Rough figures, taken from calculations and perturbed at random

rutile SnO2 (P4_2/mnm), In–Sb defect pair (In(Sn)–Sb(Sn)) by approximate HSE06 → association energy (energy released on pairing) for (In(Sn)–Sb(Sn))^{0} from In(Sn)^{-} + Sb(Sn)^{+} 0.59 eV
m-HfO2, Mg–H defect pair (Mg(Hf)–H(i)) by approximate HSE06 → association energy (energy released on pairing) for Fermi energy at mid-gap 1.16 eV
bixbyite In2O3 (Ia-3), W–O defect pair (W(In)–O(i)) by approximate HSE06 → (+/3+) defect level above the top of the valence band 0.81 eV
alpha-Al2O3 (R-3c), C on Al's site next to Cl on O's site by approximate HSE06 (remark: C_Al–Cl_O(-2) can rearrange into a lower defect; C_Al–Cl_O(-2) has rearranged away from the named sites; C_Al–Cl_O can rearrange into a lower defect; the host may rearrange around C_Al(-3)) → association energy (energy released on pairing) for (C(Al)–Cl(O))^{2-} from C(Al)^{3-} + Cl(O)^{+} 3.49 eV
hexagonal La2O3 (P-3m1), H–O defect pair (H(i)–O(i)) by approximate HSE06 (remark: the host may rearrange around O_i(+2)) → association energy (energy released on pairing) for Fermi level at the host's own trapped hole's level -0.87 eV
zinc-blende GaSb (F-43m), vacancy of Ga next to interstitial H by approximate HSE06 → (2−/−) defect level below the bottom of the conduction band 0.89 eV
zinc-blende GaAs, migration of the Si interstitial, q = 0 by approximate HSE06 → migration energy (E_m) for three-dimensional transport 0.83 eV
4H-SiC (P63mc), Al on Si's site next to Si on C's site by approximate HSE06 → (−/0) defect level above the top of the valence band 1.36 eV
SiO2 (P3221), S migration by the interstitial mechanism, α-quartz, charge -2 by approximate r2SCAN → E_m along [0 0 1] 0.91 eV
InGaZnO4 (P2/m), Zn–vacancy defect pair (Zn(Ga)–V(In)), modeled as an ordered alloy by approximate HSE06 (remark: Zn_Ga–v_In(0) can rearrange into a lower defect; the host may rearrange around Zn_Ga–v_In(0); the host may rearrange around Zn_Ga–v_In(-1); Zn_Ga–v_In can rearrange into a lower defect) → (−/0) defect level above the top of the valence band 0.92 eV
Si-I, Au–Li defect pair (Au(Si)–Li(i)) by approximate HSE06 → association energy (energy released on pairing) for (Au(Si)–Li(i))^{+} from Au(Si)^{0} + Li(i)^{+} 0.33 eV
hexagonal BN, Mg–O defect pair (Mg(B)–O(N)) by approximate HSE06 → association energy (energy released on pairing) for (Mg(B)–O(N))^{0} from Mg(B)^{-} + O(N)^{+} 3.65 eV
monoclinic ZrO2, Cl–Nb defect pair (Cl(O)–Nb(Zr)) by approximate HSE06 → association energy (energy released on pairing) for (Cl(O)–Nb(Zr))^{0} from Cl(O)^{+} + Nb(Zr)^{-} 0.72 eV
rutile TiO2, Ga–H defect pair (Ga(Ti)–H(i)) by approximate HSE06 (remark: sensitive to the host's soft mode) → association energy (energy released on pairing) for Fermi energy at mid-gap 0.36 eV
zircon-type ZrSiO4, V(O)-mediated C(O) diffusion, q = -2 by approximate r2SCAN → migration energy (E_m) for three-dimensional transport 3.76 eV
zinc-blende ZnS, V(Zn)-mediated Cu(Zn) diffusion, q = -3 by approximate HSE06 (remark: The guest and the vacancy have formal charges of one sign, so they may repel, and be kept together only by the definition) → migration energy (E_m) for three-dimensional transport 1.34 eV
wurtzite GaN (P63mc), As on N's site next to As on N's site by approximate HSE06 → association energy (energy released on pairing) for (As(N)–As(N))^{+} from As(N)^{0} + As(N)^{+} 0.91 eV
wurtzite BeO (P63mc), Li on Be's site next to a vacancy of Be by approximate HSE06 (remark: Li_Be–v_Be can rearrange into a lower defect) → association energy (energy released on pairing) for (Li(Be)–V(Be))^{-} from Li(Be)^{-} + V(Be)^{0} 0.73 eV
β-Si3N4, C–Ge defect pair (C(N)–Ge(Si)) by approximate HSE06 (remark: some electrons of C_N–Ge_Si(-3) may be the host's own) → (3−/−) defect level above the top of the valence band 5.86 eV
zircon-type HfSiO4, B–H defect pair (B(Si)–H(i)) by approximate HSE06 → (2−/0) defect level above the top of the valence band 4.96 eV
tetragonal SnO, migration of the Co interstitial, q = +1, unpaired electrons: 2 by approximate r2SCAN → E_mig within the (0 0 1) plane 0.63 eV
B3 AlAs, vacancy–H defect pair (V(As)–H(i)) by approximate HSE06 → (−/0) defect level above the top of the valence band 1.88 eV
C (Fd-3m), Be–Mg defect pair (Be(C)–Mg(C)) by approximate HSE06 → (−/0) defect level above the top of the valence band 2.41 eV
rhombohedral LaAlO3, N–vacancy defect pair (N(O)–V(O)) by approximate HSE06 → association energy (energy released on pairing) for Fermi energy at the conduction band edge 0.5 eV